Machine-learning estimates, not calculations

[surrogate r2SCAN+rVV10] Pm-3m ScAl3(110) on Fm-3m Na2Te(110) (remark: this method failed a lab check: work of separation): work of separation = 0.7 J/m^2
[surrogate r2SCAN+rVV10] cubic Ti3AlN(100) on a cubic NaBr(100) substrate (remark: this method failed a lab check: work of separation): work of separation = 0.7 J/m^2